Surrogate-model predictions

According to estimated hybrid DFT (HSE06), I on O's site next to interstitial Cr in bixbyite In2O3 (Ia-3) has a pair binding energy for I_{O}^{•} + Cr_{i}^{••} → (I_{O}–Cr_{i})^{•••} (isolated defects minus complex) of -0.64 eV. According to estimated hybrid DFT (HSE06), a defect pair of a Ti-for-Al substitution and the Cu interstitial in α-aluminum(III) oxide has a pair binding energy for Ti_{Al}^{•} + Cu_{i}^{•••} → (Ti_{Al}–Cu_{i})^{••••} (isolated defects minus complex) of -1.2 eV. At the estimated hybrid DFT (HSE06) level, a defect pair of a Se-for-O substitution and a Ta-for-Hf substitution in polar orthorhombic hafnium(IV) oxide (No. 29) shows a pair binding energy for Se_{O}^{×} + Ta_{Hf}^{•} → (Se_{O}–Ta_{Hf})^{•} (isolated defects minus complex) of 0.4 eV. According to estimated hybrid DFT (HSE06), a defect pair of a B-for-Si substitution and a Sn-for-Si substitution in 4H-carborundum (No. 186) has a pair binding energy for B_{Si}′ + Sn_{Si}^{×} → (B_{Si}–Sn_{Si})′ (isolated defects minus complex) of 0.14 eV.